Approximate values: calculated results with some random noise added.

According to approximate r2SCAN+rVV10 with HSE06 band edges, the electron barrier for the Cu<sub>3</sub>Al (100) [Pmmn]/ZnSe (110) [F-43m] interface (remark: this method failed a lab check: a barrier's change between two metals on one substrate) equals about 0.53 eV.
Modelling NbSn2 on GaP(110) (remark: this method failed its lab check) with approximate r2SCAN with HSE06 band edges, one finds that the electron barrier is 1.5 eV.
Based on approximate r2SCAN with HSE06 band edges, the electron barrier for a CuSe<sub>2</sub>/AlGaN<sub>2</sub> (000-1) Schottky contact (remark: this method failed its lab check) is estimated at 3.30 eV.
Entry for a NbRh/AlN (10-10) Schottky contact (remark: this method failed its lab check): approximate r2SCAN with HSE06 band edges electron barrier = 2.84 eV.
The value we adopt for the approximate r2SCAN+rVV10 with HSE06 band edges electron barrier of a Mo (110)/ScPO<sub>4</sub> (100) stack is about 1.42 eV.
The approximate r2SCAN with HSE06 band edges electron barrier for a Ru/InAlAs<sub>2</sub> (001) Schottky contact (remark: this method failed a lab check: a barrier's change between two contacts on one III–V crystal; this method failed a lab check: a barrier's change between two nitrides or other such compounds on Si or Ge) is about 0.8 eV.
For Au(001) on ThO2(111) (fluorite structure), the electron barrier expected from approximate r2SCAN+rVV10 with HSE06 band edges is 3.32 eV.
The entry for TaB2 on α-Ga2O3(0001) (remark: this method failed its lab check) records the approximate r2SCAN with HSE06 band edges electron barrier as about 1.1 eV.
As for a-TiO<sub>2</sub>/4H-SiC (remark: a learned potential made the glass; this method failed a lab check: barrier for electrons), the electron barrier with approximate r2SCAN with hybrid band edges comes out at about 0.0 eV.
The approximate r2SCAN+rVV10 with HSE06 band edges number for the electron barrier of a Nb (110)/CaO (001) stack is about 1.44 eV.
The electron barrier for the Ag<sub>2</sub>F (10-10) [P-3m1]/GaP (110) [F-43m] interface (remark: this method failed a lab check: a barrier's change between two metals on one substrate), according to approximate r2SCAN+rVV10 with HSE06 band edges, is about 1.53 eV.
Note that the approximate r2SCAN+rVV10 with HSE06 band edges electron barrier for Fm-3m YSb(100) on P4/nmm SrTiN2(001) (remark: this method failed a lab check: a barrier's change between two metals on one substrate) is 1.1 eV.
The electron barrier for the TaC (100) [Fm-3m]/GeSb<sub>2</sub>Te<sub>4</sub> (0001) [R-3m] interface (remark: this method failed a lab check: a barrier's change between two metals on one substrate), according to approximate r2SCAN+rVV10 with HSE06 band edges, is -0.37 eV.
Q: What is the approximate r2SCAN with HSE06 band edges electron barrier for Cu2Sb on Ga2AsSb(110) (remark: this method failed its lab check)? A: about 0.3 eV.
